Estimates, from a fitted model

# ML-estimated Debye temperature [K]; ML-estimated average atomic volume [Å³/atom]; ML-estimated melting temperature [kelvin]
Pt3Mg2, 300, 15.52, 1749
HfAlTiVP, 387, 15.70, 1945
calcium samarium nickel oxide CaSmNiO4, 437, 12.03, 1824
SInPd, 242, 19.06, 1116
gold oxide Au0.99O0.01, 160, 16.88, 1314
LuOCu4 (No. 216), 280, 13.01, 1473
lithium dysprosium sulfide LiDyS2, 312, 20.6, 1811
Co0.98Sb0.02, 439, 11.29, 1678
intermetallic Mo0.77Re0.23, 409, 15.35, 2556
Ti0.8Ta0.2, 228, 17.58, 1767
B0.5Ni0.5Te2, 190, 23.4, 1021
In4Ni, 209, 22.4, 648
Ta2AlB (P63/mmc), 431, 14.10, 2416
intermetallic Mn0.66Al0.34Ni3, 441, 11.46, 1522
lanthanum copper boride LaCu2B2, 383, 14.33, 1489
intermetallic Cs0.36Y0.64 (No. 225), 121, 49.0, 915
Mo4As20O, 350, 18.88, 1138
cerium thulium iron sulfide CeTmFeS4, 291, 21.4, 1748
NdGe2Pd2 (No. 139), 286, 18.54, 1701
intermetallic Hf5AlSn2, 255, 20.9, 1986
PrIr2B2N, 342, 12.84, 2173
intermetallic Ba4Yb8Pt2, 120, 39.3, 1025
Na3MgHO3, 442, 12.60, 1052
CrSbTe3, 178, 28.1, 989
Ba3NaAs3F22, 257, 14.23, 736
intermetallic DyInNi, 247, 20.0, 1451
intermetallic TbCu4Au (No. 216), 268, 14.88, 1413
GaGeAu, 202, 18.45, 662
dysprosium yttrium ytterbium antimonide Dy0.7Y0.3Yb0.88Sb, 211, 27.9, 1903
Na2BPt3, 243, 15.53, 1433
intermetallic La(AgGa)2, 246, 20.9, 1303
potassium barium fluoride KBaF3, 281, 20.4, 1324